{"compound": "K₂HgSiO₄", "space_group": "Pc", "method": "ML-r²SCAN", "electron polaron mass [m_e]": 1.2}
{"compound": "B1 sodium hydride", "method": "ML-r²SCAN", "electron polaron mass [m_e]": 0.7}
{"compound": "SnW₂O₈", "space_group": "P2/c", "method": "ML-r²SCAN", "electron polaron mass [m_e]": 1.7}
{"compound": "Li2NpSe3", "space_group": "Cmmm", "method": "ML-r²SCAN", "electron polaron mass [m_e]": 3.2}